A machine-learned model estimated all of the following values to approximate the stated functional; they are not calculations or measurements. Some random noise has been added.

Surrogate r2SCAN puts the segregation energy per dopant atom for N at an interstitial site at the Si(110) face beneath a layer of Sb (remark: an idealized interface) at -0.4 eV.
For the relaxed work of adhesion for In(101)/HfC(110) (rock salt structure) with 6.1 atoms/nm² of C between film and substrate (remark: this method has passed no lab check, and failed one on pairs that react), the surrogate r2SCAN+rVV10 value is 1.2 J/m².
The surrogate r2SCAN functional places the dopant segregation energy for the Sr5Ge3 (relaxed from COD 8101451)/SiGe(001) heterointerface hosting the Fe interstitial (remark: an idealized interface) at about -1.1 eV.
For the interfacial dopant segregation energy for Cl at an interstitial site where Lu (hcp) meets Si(110) (remark: an idealized interface), the surrogate r2SCAN value is -4.7 eV.
Question: For the Li_i defect directly beside a single N atom replacing O in GeO2 (P3121), what is the complex binding energy (sum of the two neutral formation energies minus that of the neutral pair) in surrogate HSE06? Answer: about 3.3 eV.
Note on an interface holding 10.5 F atoms per square nanometre between W(110) and N-ended TaN(10-12) (tungsten carbide structure) (remark: this method has passed no lab check, and failed one on pairs that react): work of separation (relaxed separated slabs minus the joined interface, per unit area, with the impurity on its preferred side) with surrogate r2SCAN+rVV10 is 0.8 J/m2.
We consider a vacant site bordered by two Sb and one Ga in substitutional positions in Si, for which the surrogate HSE06 total binding energy (neutral cluster relative to all its separate neutral parts, positive if bound) is 4.5 eV.
For one F atom in an interstitial position in the interfacial region of YRh (relaxed from COD 2310893)/Si(111) (remark: an idealized interface), the segregation energy per atom (most stable interface position minus a position inside the semiconductor) expected from surrogate r2SCAN is -1.06 eV.
We report the surrogate HSE06 pair binding energy for an extra Zr atom between lattice sites with substitutional vanadium on the Zr site as its nearest neighbour in ZrSiO4 (I41/amd) (remark: all defects neutral) as 3.5 eV.
The surrogate HSE06 result for the binding energy (energy released when two neutral defects form a neutral pair) of the 1NN complex of one Mo atom in an interstitial position with the Mn-on-Al substitution in AlN is 2.5 eV.
Next is the CuPd(110)/ZnGa2O4(001) (spinel structure) stack with 1.4e15 Cl atoms per square centimetre between the layers (remark: this method failed a lab check: a work of adhesion's change between two substrates), where surrogate r2SCAN+rVV10 puts the work of adhesion (energy per area to part the interface into relaxed surfaces, leaving the impurity where the energy is lower) at 0.8 J/m².
The best-site segregation energy (interface minus semiconductor interior) for N on a host lattice site in the interfacial region of amorphous Lu2O3/Ge(001) (remark: an idealized interface; a learned potential made the glass), according to surrogate r2SCAN, is -0.9 eV.
The surrogate r2SCAN data give the best-site segregation energy for the amorphous Ta0.8B0.2O2.3/Si3Ge(001) heterointerface hosting one H atom in an interstitial position (remark: an idealized interface; a learned potential made the glass) as -1.67 eV.
Using surrogate HSE06, we find that the pair binding energy for zinc-blende GaSb containing the P_Sb substitutional defect and the Na interstitial as nearest neighbours (remark: all defects neutral) is 0.3 eV.
Turning to W(110) on polar orthorhombic hafnia-type ZrO2(110) with 0.68 ML of N where the two meet (remark: not checked against measurements), the surrogate r2SCAN relaxed work of adhesion amounts to about 0.7 J/m2.
